{"formula": "Zn4Rh3MgSr2", "sg": "P-4m2", "case": "(001) face", "xc": "ML-r2SCAN meta-GGA", "work function [eV]": 2.66}
{"formula": "Pb2ZrCa4Ba2O12", "sg": "Pbam", "case": "at 300 K", "xc": "ML-r2SCAN meta-GGA", "kL (no isotope scattering) [W/m-K]": 2.77}
{"formula": "Ni(001) in contact with α-MoB-type MoB(110)", "xc": "ML-r²SCAN+rVV10", "remark": "this method failed a lab check", "reversible work per unit area to separate the interface into two free surfaces [J m⁻²]": 4.44}
{"formula": "tetragonal ZnGa2Se4(100) grown on monoclinic Nb2O5(001)", "xc": "ML-r²SCAN+rVV10", "remark": "this method failed a lab check", "work per unit area to separate the interface into two free surfaces [J m⁻²]": 0.28}
{"formula": "Ti4CrGe", "sg": "C2/m", "case": "(001) face", "xc": "ML-r2SCAN meta-GGA", "work function [eV]": 3.98}
{"formula": "InCa3Sr2SF11", "sg": "P-1", "xc": "ML-r2SCAN meta-GGA", "estimated bandgap energy [eV]": 3.22}
{"formula": "film of cubic Ir(111) on c-BN(110)", "xc": "ML-r²SCAN+rVV10 with HSE06 band edges", "remark": "this method failed a lab check", "n-type Schottky barrier [eV]": 3.26}
{"formula": "Tc2ReLi6F18", "sg": "I-4", "xc": "ML-r2SCAN meta-GGA", "remark": "without LO-TO splitting", "highest phonon wavenumber at q = 0 (without LO–TO splitting) [1/cm]": 660}
{"formula": "K6Zr2O9", "sg": "P21/c", "case": "neutral O vacancy, O-rich", "xc": "ML-r2SCAN meta-GGA", "E_form [eV]": 0.76}
{"formula": "CdTe2", "sg": "Pa-3", "case": "(100) face", "xc": "ML-r²SCAN+rVV10", "ionization energy [eV]": 4.85}
{"formula": "amorphous Si85Y9P6 oxide", "xc": "ML-r²SCAN+rVV10", "remark": "a learned potential made the glass", "E [GPa]": 66}
{"formula": "I4/mmm TiAl3(101) on 4H SiC(11-20)", "xc": "ML-r²SCAN+rVV10 with HSE06 band edges", "remark": "this method failed a lab check", "n-type Schottky barrier [eV]": 1.55}
{"formula": "ZrV3O9", "sg": "Cc", "xc": "ML-r²SCAN+U and HSE06", "clamped-ion dielectric permittivity ε(∞)": 3.98}
{"formula": "Ni2Tb2O7", "sg": "Fd-3m", "xc": "ML-HSE06 hybrid DFT", "remark": "4f levels left out", "estimated bandgap energy [eV]": 1.72}
{"formula": "Fe7BSi8O28", "sg": "P1", "xc": "ML-r2SCAN meta-GGA", "B0 [GPa]": 115}
{"formula": "In7Au4Ca3", "sg": "C2/m", "case": "(101) face", "xc": "ML-RPBE", "N adsorption energy (RPBE) [eV]": 0.49}